Machine-learning estimates, not calculations

HfO2 (P21/c), Mn migration by the interstitial mechanism, monoclinic, charge +1 | estimated r2SCAN | migration barrier 2.99 eV
alpha-alumina, pair made of silver substituting for aluminum and zinc substituting for aluminum | surrogate HSE06 | binding energy (positive if they attract) (Ag_Al(+1) + Zn_Al(+1) → Ag_Al–Zn_Al(+2)) 0.02 eV
4H-silicon carbide (P63mc), pair made of aluminum substituting for carbon and boron substituting for carbon | ML-estimated HSE06 (remark: shallow levels aren't counted) | transition level below conduction band (0/-1) 1.67 eV
wurtzite GaN (P63mc), Se on N's site next to W on Ga's site | ML-estimated HSE06 | binding energy (positive if they attract) (Se_N(+1) + W_Ga(0) → Se_N–W_Ga(+1)) 0.45 eV